Approximate values from a learned model for materials that may not exist:

Cr₁₃Ta₃ in Amm2, no. 38 | ML-r²SCAN | phonon-limited resistivity at 300 K: 25.3 μΩ cm
BaCu₂F₆ in C2/m, no. 12 | ML-r2SCAN and HSE06 | static permittivity: 7.4
In₂Te₂S in Pna2₁, no. 33 | ML-r2SCAN+rVV10 | mean electron mass: 0.225 m_e
non-crystalline Al₀.₈Sc₀.₂O₁.₀₅₄N₀.₂₉₇ | an ML model of a learned potential | density: 3.17 g/cm³
Mg₂ZrMnW₈ in Pmmm, no. 47 | ML-r²SCAN | plasma frequency: 3.50 eV
KY(SeO₄)₂ in I-4, no. 82, Y monovacancy, in the growth that favours it most | ML-r2SCAN with HSE06 band edges (remark: further charges may be stable) | formation energy with Fermi level in mid gap: 3.29 eV
ScCu3 in Pm-3m, (110) surface | ML-r2SCAN+rVV10 | work function: 3.91 eV
SiO₂ (001) [P4₁2₁2]/BaSnO₃ (100) heterostructure, lattice match 3 | ML-r2SCAN+rVV10 with HSE06 band edges | valence offset (film less substrate): -1.38 eV
SnTa₂Se₄ in P2₁/c, no. 14 | ML-HSE06 | estimated band gap: 0.00 eV
junction between In₀.₄₃₇₅Ga₀.₅₆₂₅As and Al₀.₉₃₇₅Ga₀.₀₆₂₅As₀.₈₇₅Sb₀.₁₂₅, strained to In₀.₃₇₅Al₀.₆₂₅As (001) | ML-HSE06 + SOC (remark: this method failed a lab check) | electron barrier from the first layer into the second: 0.62 eV
ErMgFe₂Ir₂ in Fd-3m, no. 227 | ML-r²SCAN (remark: 4f levels left out) | estimated band gap: 0.00 eV
Lu₃PaO₇ in P-1, no. 2 | ML-HSE06 | electronic permittivity: 4.03
Zr (0001)–CaF₂ (111) (fluorite type) interface | ML-r2SCAN+rVV10 (remark: this method failed a lab check) | work of separation: 0.75 J/m²
LuSc₃O₆ in C2, no. 5, Sc monovacancy | ML-r2SCAN with HSE06 band edges (remark: further charges may be stable) | transition level above valence band (+1/0): 1.01 eV
non-crystalline As₂₈Ge₂₂Si₉Se₄₁ | ML-r2SCAN+D3 (remark: a learned potential made the glass) | formation energy: -0.10 eV/atom
K₂AgAsO₄ in Pmn2₁, no. 31 | an ML model of a calculation of effective masses (r2SCAN on HSE06's structure, without spin-orbit coupling) | mean hole mass: 3.8 mₑ
P-6m2 ZrTe(10-11) on Pbca HfO2(010) | ML-r2SCAN+rVV10 (remark: this method failed a lab check) | work of separation: 2.22 J/m²
Rb2CaI2Br2 in P-1 | ML-HSE06 | estimated band gap: 5.03 eV
non-crystalline Ge₂₅Sb₁₁Se₆₄ | ML-r2SCAN+D3 (remark: a learned potential made the glass) | estimated gap without tail states: 1.70 eV
Na₃AlNb₂O₈ in Pnnm, no. 58, neutral O monovacancy, O-rich | ML-r²SCAN | defect formation energy: 5.99 eV
Ga3Te2Se2 in R-3m | ML-r2SCAN+rVV10, from the Fermi surface | mean plasma frequency: 3.23 eV
As4Te2S4 in I41/amd | ML-r2SCAN+rVV10 | shear modulus: 11.2 GPa
HfZrSn2O6 in P21/c | ML-HSE06 | estimated band gap: 2.96 eV
Hf₂HgS in P4/mmm, no. 123 | ML-r²SCAN | plasma energy in r2SCAN: 4.37 eV
amorphous Ga75Si16Hf9 oxide | ML-r2SCAN+rVV10 (remark: a learned potential made the glass) | formation energy: -2.34 eV/atom
TiSiOF₆ in P-1, no. 2, (1-20) surface, from the bulk band edges | ML-HSE06 | ionization energy: 11.62 eV
LuW electrode on HfO₂ | ML-r²SCAN (remark: a learned potential made the glass) | unrelaxed work of separation: 3.65 J/m²
Ge31Sn12 in R32 | ML-HSE06 | estimated band gap: 0.57 eV
RbRaMn2Sb2As2 in P21/m, at 300 K | ML-r2SCAN+rVV10 | isotopically pure lattice thermal conductivity: 1.15 W/(m K)
AlBN₂ in R-3c, no. 167, neutral N monovacancy, N-rich | ML-r²SCAN | defect formation energy: 5.51 eV
Ca₂ScWO₆ in C2/m, no. 12 | ML-r2SCAN+U | hole mass: 5.8 m_e
non-crystalline La₀.₈₄Al₀.₁₆O₀.₄₃₅N₀.₇₁ | ML-r2SCAN with HSE06's shift (remark: a learned potential made the glass; this method failed a lab check) | estimated Tauc gap: 2.65 eV